Learned estimates of DFT results for possibly hypothetical materials (not simulated directly)

ZnCoF<sub>5</sub> (space group P2<sub>1</sub>/c) by ML-r2SCAN+U and HSE06 => highest polar longitudinal optical phonon frequency 672 cm-1
Li<sub>4</sub>Mn<sub>3</sub>SnGe<sub>2</sub>S<sub>4</sub>O<sub>8</sub> (space group P1) by ML-r2SCAN+U and HSE06 => highest polar longitudinal optical phonon frequency 798 cm-1
ordered Ba<sub>0.5</sub>Sr<sub>0.5</sub>BeO<sub>2</sub> (space group Amm2) by ML-r2SCAN and HSE06 => highest polar longitudinal optical phonon frequency 1000 cm-1
Hg<sub>2</sub>SiS<sub>3</sub> (space group Imm2) by ML-DFT-r2SCAN => highest polar longitudinal optical phonon frequency 578 cm-1
ordered Y<sub>2</sub>Mg<sub>0.75</sub>Zn<sub>0.25</sub>TiO<sub>6</sub> (space group P2<sub>1</sub>/c) by ML-DFT-r2SCAN => highest polar longitudinal optical phonon frequency 768 cm-1
Zn<sub>2</sub>Ni<sub>7</sub>F<sub>18</sub> (space group P-1) by ML-r2SCAN+U and HSE06 => highest polar longitudinal optical phonon frequency 555 cm-1
SnCuF<sub>4</sub> (space group I4/mcm) by ML-r2SCAN and HSE06 => highest polar longitudinal optical phonon frequency 539 cm-1
BaRuI<sub>6</sub> (space group P-1) by ML-r2SCAN+rVV10 and r2SCAN => highest polar longitudinal optical phonon frequency 223 cm-1
ZnAuF<sub>6</sub> (space group R-3) by ML-DFT-r2SCAN => highest polar longitudinal optical phonon frequency 592 cm-1
Sr<sub>5</sub>Bi<sub>2</sub>O<sub>10</sub> (space group P3m1) by ML-DFT-r2SCAN => highest polar longitudinal optical phonon frequency 645 cm-1
Cs<sub>7</sub>Li<sub>2</sub>Al<sub>5</sub>F<sub>24</sub> (space group P4<sub>2</sub>/mnm) by ML-DFT-r2SCAN => highest polar longitudinal optical phonon frequency 702 cm-1
sodium metaniobate (space group Pnma) by ML-DFT-r2SCAN => highest polar longitudinal optical phonon frequency 838 cm-1
Y<sub>5</sub>V<sub>2</sub>O<sub>12</sub> (space group Pmn2<sub>1</sub>) by ML-r2SCAN+U and HSE06 => highest polar longitudinal optical phonon frequency 813 cm-1
ordered GeTe<sub>0.875</sub>Se<sub>0.125</sub> (space group R3m) by ML-r2SCAN+rVV10 and r2SCAN => highest polar longitudinal optical phonon frequency 189 cm-1
La<sub>4</sub>Sc<sub>2</sub>O<sub>9</sub> (space group P2<sub>1</sub>/c) by ML-DFT-r2SCAN => highest polar longitudinal optical phonon frequency 718 cm-1
Sr<sub>2</sub>PVO<sub>6</sub> (space group I4/m) by ML-r2SCAN+U and HSE06 => highest polar longitudinal optical phonon frequency 953 cm-1
SrZrV<sub>2</sub>O<sub>8</sub> (space group C2/c) by ML-DFT-r2SCAN => highest polar longitudinal optical phonon frequency 988 cm-1
Li<sub>2</sub>Ga<sub>2</sub>AsPO<sub>8</sub>F<sub>2</sub> (space group C2) by ML-r2SCAN and PBEsol+U => highest polar longitudinal optical phonon frequency 1117 cm-1
sodium indate (space group Cmcm) by ML-DFT-r2SCAN => highest polar longitudinal optical phonon frequency 605 cm-1
ZrNb(AsO<sub>4</sub>)<sub>3</sub> (space group R3c) by ML-DFT-r2SCAN => highest polar longitudinal optical phonon frequency 1025 cm-1
Li<sub>2</sub>MgSi (space group P-43m) by ML-DFT-r2SCAN => highest polar longitudinal optical phonon frequency 405 cm-1
MgFePoO<sub>4</sub> (space group Pnma) by ML-r2SCAN+U and HSE06 => highest polar longitudinal optical phonon frequency 697 cm-1
CsHSeO4 (space group P21/c) by ML-DFT-r2SCAN => highest polar longitudinal optical phonon frequency 2898 cm-1
Cs<sub>2</sub>Ca<sub>2</sub>Sn<sub>2</sub>Se<sub>3</sub>F<sub>6</sub> (space group Cc) by ML-DFT-r2SCAN => highest polar longitudinal optical phonon frequency 502 cm-1